Surrogate-model predictions for possibly hypothetical materials (not simulated directly)

With ML-r²SCAN, we obtain for monoclinic Zr₄C₂O (space group C2/m) a cohesive energy (E_coh) of 7.28 eV per atom.

Calculations on tetragonal LiCd₂AlS₄ (space group I4̄2m) with ML-r²SCAN + spin-orbit coupling yield a valence-band spin splitting of 0.00 meV.